Values estimated by a neural network for real and hypothetical materials (not simulated directly).

Calculations on oxygen substituting for sulfur (OS) in ordered BeSe0.75S0.25 in #2 with ML-DD-RSH-CAM (remark: further charges may be stable) yield a (0/1+) thermodynamic transition level below the conduction band edge of 3.73 eV.
Calculations on selenium substituting for bromine (SeBr) in Br11CsNb4 in #51 with ML-r2SCAN+rVV10 with HSE06 band edges (remark: further charges may be stable) yield a (0/1+) thermodynamic transition level below the conduction band edge of 1.06 eV.
Calculations on fluorine substituting for sulfur (FS) in C14H4S12 in #2 with ML-HSE06 hybrid DFT (remark: further charges may be stable) yield a (0/1+) thermodynamic transition level below the conduction band edge of 1.62 eV.
Calculations on hafnium substituting for selenium (HfSe) in AsGeSe in #52 with ML-r2SCAN+rVV10 with HSE06 band edges (remark: further charges may be stable) yield a (0/1+) thermodynamic transition level below the conduction band edge of 1.13 eV.
With ML-DD-RSH-CAM, we obtain for gallium substituting for magnesium (GaMg) in ordered Mg0.75Zn0.25O in #8 (remark: further charges may be stable) a (0/1+) thermodynamic transition level below the conduction band edge of 0.46 eV.
With ML-r2SCAN+rVV10 with HSE06 band edges, we obtain for a sodium self-interstitial (Na_{i}) in sodium monophosphide in #19 (remark: further charges may be stable) a (0/1+) thermodynamic transition level below the conduction band edge of 0.03 eV.
Calculations on chlorine substituting for oxygen (ClO) in C2S in #139 with ML-HSE06 hybrid DFT (remark: further charges may be stable) yield a (0/1+) thermodynamic transition level below the conduction band edge of 0.02 eV.
Calculations on lanthanum substituting for calcium (LaCa) in calcia in #194 with ML-r2SCAN with HSE06 band edges (remark: further charges may be stable) yield a (0/1+) thermodynamic transition level below the conduction band edge of 0.07 eV.